These calculated values have been blurred a little, so none is exact.

The predicted segregation energy (from the interior of Si0.5Ge0.5) for an interstitial Cl atom at the Si0.5Ge0.5-on-Si(111) interface (impurity sheet density 1.95×10¹⁴ cm⁻²) (remark: the alloy is an ordered stand-in), using approximate hybrid DFT (HSE06), is -0.02 eV.
The value we adopt for the approximate DFT (r2SCAN) segregation energy (from the interior of In0.25Ga0.75As) of Zn incorporated on Ga or In sites at the In0.25Ga0.75As/GaAs(001) heterojunction interface (impurity sheet density 0.78×10¹⁴ cm⁻²) is about -0.04 eV.
The approximate DFT (r2SCAN) functional places the segregation energy (from the interior of Ge) for substitutional As on Ge or Si sites at the Si0.5Ge0.5/Ge(001) interface (impurity sheet density 0.78×10¹⁴ cm⁻²) (remark: the alloy is an ordered stand-in) at about -0.05 eV.
The approximate hybrid DFT (HSE06) value of the segregation energy (from the interior of AlN) for B incorporated on Al or Ga sites at the AlN/GaN(0001) heterojunction interface (impurity sheet density 2.85×10¹⁴ cm⁻²) is about -0.10 eV.
In the approximate DFT (r2SCAN) description of the AlAs/GaAs(001) heterojunction with an interfacial H interstitial (impurity sheet density 1.56×10¹⁴ cm⁻²) (remark: a nearly equal site gives another shift), the segregation energy (from the interior of AlAs) is 0.13 eV.
